Values estimated by a neural network for known or invented materials (not first-principles results):

1. Pm6CuS5 in C2/m: ML-r²SCAN (remark: 4f moments left out) maximum on-site magnetic moment 0.08 μB
2. CaSnF6 (01-12) (R-3) covered by PbS (100) (Fm-3m): ML-r2SCAN+rVV10 interface dipole potential step ΔV 0.0 eV
3. Ge2Hg6O7 in C2/m: ML-r²SCAN highest LO phonon frequency at Γ 861 1/cm
4. Br6EuPbSn in P31: ML-r2SCAN+U Curie-Weiss temperature θCW -7 K